Machine-learning estimates, not calculations

Formula	Space group	System	Method	Result
quartz (SiO₂)	P3₂21	Zn_Si–Kᵢ pair	ML-estimated HSE06 hybrid DFT	E_b (Fermi level in the middle of the gap, energy cost of separating the pair) 2.65 eV
diamond-cubic Ge	Fd3̄m	Pd_Ge–Oᵢ pair	surrogate HSE06 hybrid DFT	E_b ((Pd_Ge-Oᵢ)[-1] from Pd_Ge[-1] + Oᵢ[0], energy cost of separating the pair) 0.46 eV
monoclinic HfO2	P21/c	Ba on Hf's site next to Be on Hf's site	estimated HSE06 hybrid DFT	E_b ((Ba_Hf-Be_Hf)[-2] from Ba_Hf[0] + Be_Hf[-2], energy cost of separating the pair) 2.5 eV
HfZrO₄	Pc	Ga_Hf–Mn_Zr pair, ordered mixed crystal	ML-predicted HSE06 hybrid DFT	E_b ((Ga_Hf-Mn_Zr)[-1] from Ga_Hf[-1] + Mn_Zr[0], energy cost of separating the pair) 0.18 eV
zinc-blende ZnSe	-	Ga_Se–Ga_Zn pair	estimated HSE06 hybrid DFT	E_b (neutral pair from neutral constituents, energy cost of separating the pair) 2.34 eV
hexagonal GaN	-	Hf_Ga–v_Ga pair	estimated HSE06 hybrid DFT	E_b ((Hf_Ga-v_Ga)[-2] from Hf_Ga[+1] + v_Ga[-3], energy cost of separating the pair) 1.88 eV
zinc-blende ZnTe	-	La_Zn–La_Zn pair	ML-HSE06 hybrid DFT	E_b ((La_Zn-La_Zn)[+2] from La_Zn[+1] + La_Zn[+1], energy cost of separating the pair) -0.26 eV
sinoite (Si₂N₂O)	-	Ge_Si–Na_Si pair	ML-estimated HSE06 hybrid DFT	E_b ((Ge_Si-Na_Si)[-1] from Ge_Si[0] + Na_Si[-1], energy cost of separating the pair) 0.4 eV
4H-SiC	P63mc	interstitial F next to interstitial N	estimated HSE06 hybrid DFT	E_b ((Fᵢ-Nᵢ)[-2] from Fᵢ[-1] + Nᵢ[-1], energy cost of separating the pair) 0.45 eV
theta-Al₂O₃	C2/m	F_O–Coᵢ pair	estimated HSE06 hybrid DFT	E_b ((F_O-Coᵢ)[+2] from F_O[+1] + Coᵢ[+1], energy cost of separating the pair) -0.5 eV
zinc-blende GaAs	F4̄3m	Se_As–Beᵢ pair	surrogate HSE06 hybrid DFT	E_b (neutral pair from neutral constituents, energy cost of separating the pair) 0.3 eV
InGaZnO4	P2/m	Al on Zn's site next to B on Ga's site, an ordered alloy	ML-estimated HSE06 hybrid DFT	E_b (Fermi level at the valence band maximum, energy cost of separating the pair) -0.16 eV
bixbyite In₂O₃	-	Be_In–v_In pair	ML-estimated HSE06 hybrid DFT	E_b ((Be_In-v_In)[-1] from Be_In[-1] + v_In[0], energy cost of separating the pair) 0.62 eV
wurtzite AlN	P6₃mc	pair made of lanthanum incorporated on the aluminum sublattice and an interstitial vanadium atom	estimated HSE06 hybrid DFT	E_b (Fermi level at the conduction band minimum, energy cost of separating the pair) 0.75 eV
zinc-blende SiGe	F4̄3m	Al_Ge–Ga_Si pair, ordered mixed crystal	ML-HSE06 hybrid DFT	E_b ((Al_Ge-Ga_Si)[0] from Al_Ge[-1] + Ga_Si[-1] + 2 h⁺, energy cost of separating the pair) -0.06 eV
c-BN	-	Ti_B–Clᵢ pair	ML-HSE06 hybrid DFT	E_b (Fermi level at the conduction band minimum, energy cost of separating the pair) 1.34 eV
beta-Ga2O3	C2/m	Ba on Ga's site next to interstitial Cl	surrogate HSE06 hybrid DFT	E_b ((Ba_Ga-Clᵢ)[+2] from Ba_Ga[+1] + Clᵢ[+1], energy cost of separating the pair) 0.44 eV
diamond (C)	-	S_C–Sc_C pair	ML-estimated HSE06 hybrid DFT	E_b (Fermi level at the valence band maximum, energy cost of separating the pair) 1.08 eV
tetragonal GeO₂	-	Be_Ge–In_Ge pair	surrogate HSE06 hybrid DFT	E_b ((Be_Ge-In_Ge)[0] from Be_Ge[0] + In_Ge[0], energy cost of separating the pair) 1.1 eV
cubic Y₂O₃	Ia3̄	Mo_Y–W_Y pair	ML-estimated HSE06 hybrid DFT	E_b (neutral pair from neutral constituents, energy cost of separating the pair) 0.82 eV
monoclinic ZrO₂	-	Hf_Zr–Liᵢ pair	ML-predicted HSE06 hybrid DFT	E_b ((Hf_Zr-Liᵢ)[+1] from Hf_Zr[0] + Liᵢ[+1], energy cost of separating the pair) 0.01 eV
MgO	Fm-3m	Ni on Mg's site next to interstitial Cu	surrogate HSE06 hybrid DFT	E_b ((Ni_Mg-Cuᵢ)[+1] from Ni_Mg[0] + Cuᵢ[+1], energy cost of separating the pair) 0.47 eV
2H-MoS2	P63/mmc	Cl on S's site next to Sb on Mo's site	surrogate HSE06 hybrid DFT	E_b ((Cl_S-Sb_Mo)[-1] from Cl_S[0] + Sb_Mo[-1], energy cost of separating the pair) 0.23 eV
cubic GaP	-	O_P–Si_P pair	ML-HSE06 hybrid DFT	E_b ((O_P-Si_P)[-2] from O_P[-1] + Si_P[-1], energy cost of separating the pair) -0.04 eV